glassy Te0.68Ge0.24P0.08
functional: ML-r2SCAN+rVV10
remark: a learned potential made the glass
E_form: 0.09 eV per atom

glassy Hf0.42Ta0.42Si0.16O2.21
functional: ML-r2SCAN+rVV10
remark: a learned potential made the glass
E_form: -3.28 eV per atom

amorphous Zr62Si30N8 oxide
functional: ML-r2SCAN+rVV10
remark: a learned potential made the glass
E_form: -3.31 eV per atom

glassy Sb0.48As0.25La0.14Hf0.13
functional: ML-r2SCAN+rVV10
remark: a learned potential made the glass
E_form: -0.47 eV per atom

glassy B0.34N0.29Al0.22H0.15 (2.419 g/cm3)
functional: ML-r2SCAN+rVV10
remark: a learned potential made the glass
E_form: -0.78 eV per atom

glassy hafnium strontium silicon oxynitride (Sr/(Hf+Sr+Si) = 0.09, Si/(Hf+Sr+Si) = 0.08, N/(N+O) = 0.5)
functional: ML-r2SCAN+rVV10
remark: a learned potential made the glass
E_form: -2.62 eV per atom

glassy Ti0.68Bi0.25Si0.07O1.87
functional: ML-r2SCAN+rVV10
remark: a learned potential made the glass
E_form: -2.86 eV per atom

glassy Hf0.83Y0.11Al0.06O1.92
functional: ML-r2SCAN+rVV10
remark: a learned potential made the glass
E_form: -3.73 eV per atom

amorphous P76Zr24 oxide
functional: ML-r2SCAN+rVV10
remark: a learned potential made the glass
E_form: -2.65 eV per atom

glassy Hf0.6Si0.27Zr0.13O2
functional: ML-r2SCAN+rVV10
remark: a learned potential made the glass
E_form: -3.49 eV per atom

glassy Hf0.92Ba0.08O1.92
functional: ML-r2SCAN+rVV10
remark: a learned potential made the glass
E_form: -3.71 eV per atom

amorphous Zn63S22Ge15 oxide
functional: ML-r2SCAN+rVV10
remark: a learned potential made the glass
E_form: -1.80 eV per atom

amorphous Hf68Ti21Al7Si4 oxide
functional: ML-r2SCAN+rVV10
remark: a learned potential made the glass
E_form: -3.59 eV per atom

amorphous Si28H72 at 1.923 g/cm³
functional: ML-r2SCAN+rVV10
remark: a learned potential made the glass
E_form: 0.01 eV per atom

a-Co0.55Ta0.26Ti0.19
functional: ML-r²SCAN
remark: a learned potential made the glass
E_form: -0.05 eV per atom

amorphous As17Se58Te25
functional: ML-r2SCAN+rVV10
remark: a learned potential made the glass
E_form: 0.05 eV per atom